Surrogate-model predictions

- ZnO in P63mc, Sr_Zn–V_Zn complex in charge state -2, wurtzite: estimated r2SCAN migration enthalpy 1.48 eV
- Y2O3, O-site I with an adjacent O vacancy in charge state +3, bixbyite: estimated r2SCAN kinetic barrier to long-range diffusion 2.24 eV
- AlAs, interstitial Nb atom, q = +5, zinc-blende: estimated r2SCAN migration barrier 2.38 eV
- C54 TiSi2, vacancy-assisted Au on Ti sites (with V_Ti): ML-predicted r2SCAN migration barrier 4.7 eV
- Y3Al5O12, substitutional C on the O sublattice diffusing with a O vacancy with charge 0, garnet: ML-HSE06 hopping barrier for long-range diffusion 1.84 eV
- SiC in P63mc, Mn substituting C and migrating via a C vacancy carrying total charge -2, 4H: surrogate r2SCAN migration barrier 3.91 eV
- ZrO2 in P42/nmc, interstitial Ge carrying total charge -2, tetragonal: surrogate r2SCAN migration energy 1.11 eV
- BN in F-43m, Se on N moving with a neighbouring V_N in the 0 charge state, zinc-blende: ML-predicted HSE06 hopping barrier for long-range diffusion 7.58 eV
- In2O3, Sn(i) in charge state +2, bixbyite: ML-r2SCAN kinetic barrier to long-range diffusion 1.38 eV
- WSe2 in P63/mmc, interstitial copper diffusion, bulk 2H, charge 0: surrogate r2SCAN kinetic barrier to long-range diffusion 0.7 eV
- SnO2 in P42/mnm, interstitial Si atom in charge state 0, rutile: ML-predicted HSE06 migration barrier 0.79 eV
- GeO2 in P42/mnm, vanadium migration by the interstitial mechanism, rutile, charge +2: ML-HSE06 migration barrier 1.2 eV
- BAs, La_B + V_B complex in charge state +3, zinc-blende: ML-predicted HSE06 hopping barrier for long-range diffusion 4.11 eV
- LiTaO3 in R3c, I on O moving with a neighbouring V_O in the +1 charge state, rhombohedral: surrogate HSE06 diffusion barrier 3.68 eV
- LaAlO3, Pd_int [0], rhombohedral: ML-estimated r2SCAN energy barrier for diffusion (excluding formation) 0.9 eV
- TiN in Fm-3m, vacancy-mediated silver diffusion, rock-salt, on N's site, paired with a vacancy of N: ML-r2SCAN migration enthalpy 3.46 eV
- GaP, Mo interstitial in charge state +3, zinc-blende: ML-r2SCAN hopping barrier for long-range diffusion 1.61 eV
- SiO2 in P3221, Ag migration by the interstitial mechanism, α-quartz, charge +2: ML-predicted r2SCAN migration enthalpy 0.16 eV
- wurtzite BeO, mobile interstitial N carrying total charge +1: ML-estimated HSE06 activation energy for migration 2.42 eV
- Cu, Cd on Cu moving with a neighbouring V_Cu, fcc: estimated r2SCAN migration enthalpy 0.84 eV
- GaN in P63mc, As(N) diffusing via V(N) with charge +3, wurtzite: ML-estimated r2SCAN migration barrier 3.05 eV
- ZrSiO4, interstitial Te atom [+6], zircon-type: surrogate r2SCAN long-range migration barrier 2.42 eV
- YOF in R-3m, Mn substituting Y and migrating via a Y vacancy in the -4 charge state, rhombohedral: ML-estimated HSE06 migration enthalpy 2.8 eV
- Al2O3 in C2/m, Ba_Al with a neighbouring V_Al in charge state -4, θ-phase: estimated r2SCAN migration enthalpy 2.98 eV